Estimated by a model fitted to DFT

ZrO2, Cd(Zr) diffusing via V(Zr), q = -6, monoclinic; ML-predicted r2SCAN; activation energy for migration: 2.17 eV
polar orthorhombic HfO2, 1NN complex of the Li_Hf substitutional defect with substitutional Si on the Hf site; ML-estimated HSE06 (remark: shallow levels aren't counted); 0/-1 ionization level above the VBM: 1.21 eV
hexagonal GaN, nearest-neighbour pair of Hf substituting for Ga and an extra Mn atom between lattice sites; surrogate HSE06; neutral complex dissociation energy: 0.34 eV
cubic diamond (C), B atom occupying a C site paired with a Ni_i interstitial; surrogate HSE06; binding energy for E_F pinned at the conduction band's bottom: -0.42 eV
ZnTe, diffusing Pd interstitials, q = +1, zinc-blende; ML-r2SCAN; kinetic barrier to long-range diffusion: 0.29 eV
fluorite CaF2, complex of an aluminum atom occupying a calcium site and interstitial lithium; ML-HSE06 (remark: shallow levels aren't counted); ε(+2/0) − E_V: 7.82 eV
zinc-blende SiGe (F-43m), vanadium (V, which isn't a vacancy) on Si's site next to interstitial Si, an ordered alloy; ML-HSE06; E_bind (positive means attraction) for neutral defects: 1.13 eV
quartz-type GeO2, beryllium on the germanium site paired with the oxygen vacancy; surrogate HSE06; neutral complex dissociation energy: 3.85 eV
Hf0.5Zr0.5O2 in hafnia's polar orthorhombic form, with Hf and Zr in alternate (001) planes, single Hf vacancy adjacent to the Mg-on-Zr substitution; ML-predicted HSE06; binding energy for E_F pinned at the conduction band's bottom: -0.91 eV
wurtzite AlN, Hf_i, q = +2; ML-estimated r2SCAN; migration barrier: 1.97 eV
silicon, nearest-neighbour configuration of one Be atom in an interstitial position and the O_i defect; ML-estimated HSE06; defect-pair binding energy for Be_i(0) + O_i(0) → Be_i–O_i(0): 0.74 eV
4H-SiC, complex of substitutional Sc on the Si sublattice and Y in place of one C atom; estimated HSE06; complex binding energy, Sc_Si(-1) + Y_C(-1) → Sc_Si–Y_C(-2): -0.16 eV
α-Al2O3, nearest-neighbour pair of P substituting for O and Sr at a site normally held by Al; ML-estimated HSE06; binding energy (positive if they attract) (P_O(-1) + Sr_Al(-1) → P_O–Sr_Al(-2)): -0.33 eV
β-Si3N4, substitutional Lu on the Si site as a nearest neighbour of a single O interstitial; surrogate HSE06; binding energy (attraction positive) for Lu_Si(+1) + O_i(0) → Lu_Si–O_i(+1): 1.37 eV
ceria (CeO2), 1NN complex of interstitial Mn with Cu occupying one Ce site; ML-estimated HSE06 (remark: shallow levels aren't counted); ε(+5/+4) − E_V: 0.39 eV
rock-salt TiN, Co_N–V_N pair; ML-r2SCAN; migration barrier: 3.52 eV
sinoite (Si2N2O), Cl on N's site next to O on N's site; ML-HSE06 (remark: shallow levels aren't counted); +3/+1 transition level relative to the CBM (downward): 3.99 eV
In2O3 (Ia-3), interstitial Co in charge state 0, bixbyite; ML-r2SCAN; migration barrier: 0.55 eV
zincite (ZnO), Cu_Zn substitutional defect with the Cr interstitial as its nearest neighbour; ML-predicted HSE06 (remark: shallow levels aren't counted); E(+2/+1) − E_VBM: 1.15 eV
β-Ga2O3, Fe on interstitial sites [0]; estimated HSE06; kinetic barrier to long-range diffusion: 0.23 eV
BN (F-43m), interstitial Pd diffusion, zinc-blende, charge +2; ML-predicted r2SCAN; hopping barrier for long-range diffusion: 2.01 eV
alpha-quartz SiO2 (P3221), P-on-O substitution immediately neighbouring an extra F atom between lattice sites; ML-estimated HSE06; charge-conserving binding energy for P_O(+1) + F_i(+1) → P_O–F_i(+2): 4.2 eV
rock-salt MgO, Re_Mg–V_Mg complex [-1]; ML-predicted r2SCAN; diffusion barrier: 3.01 eV
InGaZnO4 (P2/m), Sc_In-Sr_Zn complex, an ordered alloy; ML-estimated HSE06; fixed-charge binding energy (q = +2): 0.16 eV